Estimates, from a fitted model

# ML-estimated fundamental gap [eV]
Na4Sn0.94Ge0.06Se4: 2.21
Tl2Ir2GeCu3S8: 1.21
K2NaYI6: 3.69
Li4Bi4In4Ge3Se19: 1.48
LiCaSmF6: 10.70
Al0.55In0.45N: 3.04
Lu0.99Gd0.01VO4: 3.80
Al0.86In0.14N: 4.64
SrBiBr0.2Cl0.8O2: 3.46
Co2.9Ni0.1O4: 1.46
Gd2GeO5: 5.49
Mg4Si4Ru: 1.09
K2Ge(AsSe3)2: 1.67
LiNb3(YO3)4: 1.83
Co3AsSe4I: 1.24
K0.03Rb0.97InTe3O8: 3.90